Surrogate-model predictions (not calculations).

Calculations on an amorphous B0.8Hf0.2O1.6 gate dielectric on 3C-SiC with ML-r2SCAN with hybrid band edges (remark: a learned potential made the glass; this method failed a lab check) yield a conduction band offset (insulator relative to the semiconductor) of 3.5 eV.
Calculations on an amorphous La0.5Sc0.5O0.91N0.39 gate dielectric on GaN with ML-r2SCAN with hybrid band edges (remark: a learned potential made the glass; this method failed a lab check) yield a conduction band offset (insulator relative to the semiconductor) of 1.0 eV.
Calculations on an amorphous Zr0.9Al0.1O1.95 gate dielectric on ML WS2 with ML-r2SCAN with hybrid band edges (remark: a learned potential made the glass; this method failed a lab check) yield a conduction band offset (insulator relative to the semiconductor) of 1.5 eV.
With ML-r2SCAN with hybrid band edges, we obtain for an amorphous Ta0.7Se0.3O1.43N0.61 gate dielectric on InAlAs2 (remark: a learned potential made the glass; this method failed a lab check) a conduction band offset (insulator relative to the semiconductor) of 0.6 eV.
Calculations on amorphous Pr0.8B0.2O1.5 on monolayer WS2 with ML-r2SCAN with hybrid band edges (remark: a learned potential made the glass; this method failed a lab check; 4f levels left out) yield a conduction band offset (insulator relative to the semiconductor) of 3.4 eV.
Calculations on an amorphous Hf0.7Sc0.3O1.85 gate dielectric on InP with ML-r2SCAN with hybrid band edges (remark: a learned potential made the glass; this method failed a lab check) yield a conduction band offset (insulator relative to the semiconductor) of 2.6 eV.
Calculations on amorphous Dy0.6Hf0.4O1.7 on GaN with ML-r2SCAN with hybrid band edges (remark: a learned potential made the glass; this method failed a lab check; 4f levels left out) yield a conduction band offset (insulator relative to the semiconductor) of 1.6 eV.
With ML-r2SCAN with hybrid band edges, we obtain for an amorphous Hf0.5Sn0.5O1.22N0.52 gate dielectric on GaN (remark: a learned potential made the glass; this method failed a lab check) a conduction band offset (insulator relative to the semiconductor) of -0.2 eV.
With ML-r2SCAN with hybrid band edges, we obtain for an amorphous Ca0.6Hf0.4O1.4 gate dielectric on Si (remark: a learned potential made the glass; this method failed a lab check) a conduction band offset (insulator relative to the semiconductor) of 1.5 eV.
Calculations on an amorphous Hf0.6Sc0.4O1.8 gate dielectric on GaN with ML-r2SCAN with hybrid band edges (remark: a learned potential made the glass; this method failed a lab check) yield a conduction band offset (insulator relative to the semiconductor) of 1.8 eV.
Calculations on an amorphous Ho0.7Sm0.3O1.5 gate dielectric on SiGe with ML-r2SCAN with hybrid band edges (remark: a learned potential made the glass; this method failed a lab check; 4f levels left out) yield a conduction band offset (insulator relative to the semiconductor) of 1.9 eV.
Calculations on an amorphous In2Si2O7 gate dielectric on ML MoS2 with ML-r2SCAN with hybrid band edges, after melting in r2SCAN (remark: this method failed a lab check) yield a conduction band offset (insulator relative to the semiconductor) of 0.3 eV.